Crystal & Symmetry & Method & Result \\
\hline
triclinic SeP$_4$O$_{12}$ & P-1, no. 2 & ML-r2SCAN+U and HSE06 & ε$_∞$ 2.77 \\
triclinic Ag$_2$S$_2$O$_7$ & P-1, no. 2 & ML-r2SCAN & ε$_∞$ 3.01 \\
orthorhombic ordered K$_{0.5}$Rb$_{1.5}$VPO$_6$ & Pnma, no. 62 & ML-r2SCAN & ε$_∞$ 2.63 \\
orthorhombic Li$_2$HfWN$_4$ & Pmn2$_1$, no. 31 & ML-r2SCANh & ε$_∞$ 5.40 \\
rhombohedral Ba$_{12}$P$_2$Se$_3$N$_8$ & R-3m, no. 166 & ML-r2SCAN & electronic dielectric permittivity ε$_{el}$ (r2SCAN meta-GGA) 6.39 \\
La2TiO5 & Fmmm & ML-r2SCAN & electronic dielectric permittivity ε$_{el}$ (r2SCAN meta-GGA) 4.22 \\
tetragonal Mg$_4$TeSe$_2$O & P-4m2, no. 115 & ML-r2SCAN & electronic dielectric permittivity ε$_{el}$ (r2SCAN meta-GGA) 4.50 \\
rhombohedral Al$_3$SbSe$_3$ & R3m, no. 160 & ML-r2SCAN & electronic dielectric permittivity ε$_{el}$ (r2SCAN meta-GGA) 6.78 \\
MgCdZnO3 & Cm & ML-r2SCAN & ε$_∞$ 4.05 \\
orthorhombic CsGd$_2$CuSeS$_3$ & Cmcm, no. 63 & ML-HSE06 & ε$_∞$ 5.54 \\
Zr2FePdBi2 & I-42d & ML-r2SCAN & ε$_∞$ 21.5 \\
C7H19IN2 & P21 & ML-HSE06 & ε$_∞$ 2.60 \\
monoclinic Tm$_5$Cl$_2$O$_{12}$ & C2/m, no. 12 & ML-PBEsol+U & ε$_∞$ 5.01 \\
orthorhombic Sr$_2$CaMn$_6$O$_9$ & Immm, no. 71 & ML-r2SCAN & ε$_∞$ 4.56 \\
tetragonal ordered Zn$_{0.2}$Mg$_{0.8}$CN$_2$ & P4$_2$/mmc, no. 131 & ML-r2SCANh & ε$_∞$ 3.10 \\
hexagonal BeSi$_4$Ge$_2$O$_{13}$ & P6$_3$, no. 173 & ML-HSE06 & ε$_∞$ 2.46 \\